Predictions of a model fitted to DFT (not calculations).

Calculations on a-Ta<sub>0.46</sub>W<sub>0.3</sub>N<sub>0.13</sub>Co<sub>0.11</sub> with ML-DFT-r2SCAN (remark: a learned potential made the glass; the modulus is about 15% above a fully relaxed glass's) yield a modulus of elasticity in tension of 198 GPa.
Calculations on KMgRhF6 [Imma] with ML-r²SCAN+U yield a shear modulus of 28.7 GPa.
Calculations on Mg incorporated on the Al sublattice in InAlN<sub>2</sub> [Pmc2<sub>1</sub>] with ML-DFT-HSE06 (remark: further charges may be stable) yield an acceptor level (-1/0) above E<sub>v</sub> of 0.32 eV.
With ML-DFT-r2SCAN, we obtain for Mg<sub>2</sub>Ta<sub>2</sub>RePbW [P4/mmm] a Drude plasma energy ħΩ_p of 4.10 eV.
With ML-r²SCAN on a learned potential's paths, we obtain for Pb migration by the vacancy mechanism in PbSe3 [P21/m] (charge: 2, path: the easiest) an activation energy for migration of 1.10 eV.
Calculations on As on Ge's site in ZnGeAs2 [I-42d] (in the growth that favours it most) with ML-r²SCAN with HSE06 band edges (remark: further charges may be stable) yield a defect formation energy E^f for a mid-gap Fermi level of 0.78 eV.
With ML-r²SCAN+rVV10, we obtain for C2H8ClNS [P21/c] a bulk modulus of 14.2 GPa.
With ML-r²SCAN+rVV10 with HSE06 band edges, we obtain for In(101) bonded to LiCl(001) an n-type Schottky barrier of 3.65 eV.
Calculations on a-W<sub>0.77</sub>Al<sub>0.14</sub>Y<sub>0.09</sub>O<sub>2.66</sub> with ML-r²SCAN+rVV10 (remark: a learned potential made the glass) yield a modulus of elasticity in tension of 40.3 GPa.
With ML-r²SCAN+rVV10, we obtain for RbAg<sub>2</sub>VCl<sub>8</sub> [P-1] an estimated band gap E<sub>g</sub> of 0.07 eV.
With ML-r²SCAN+rVV10, we obtain for SbAs3Se6 [Cccm] an estimated band gap E<sub>g</sub> of 0.48 eV.
With ML-r²SCAN+rVV10, we obtain for Rb2ZrBr4Cl2 [I4/mmm] an effective mass of electrons of 1.79 m₀.